Estimates, from a fitted model

For each compound: ML-estimated formation enthalpy [eV/atom]; ML-estimated thermal conductivity k [W m⁻¹ K⁻¹]; ML-estimated volume per atom [Å^3]
CIP | 0.63 4.38 31.2
HfCl5 | -1.9 1.31 28.3
Cu3ZnTe3 | -0.27 7.5 22.8
Fe6V7 | -0.16 20.5 12.28
Rb3ZrNb9O26 | -2.9 1.62 14.81
TlKF4 | -2.3 1.49 15.61
Sm0.98Lu0.02Tl (Pm-3m, #221) | -0.52 14.7 27.8
NaF2 | -1.9 2.58 12.47